According to ML-r2SCAN+U, tetragonal chromium tin tungsten oxide (CrSnWO6) (space group P4_2nm) (300 K) has an isotopically pure lattice thermal conductivity of 24.4 W/(m K).
At the ML-r2SCAN+rVV10 level, Se in dilute solid solution in hexagonal C (space group P6_3/mmc) shows a heat of solution from its element of 6.04 eV.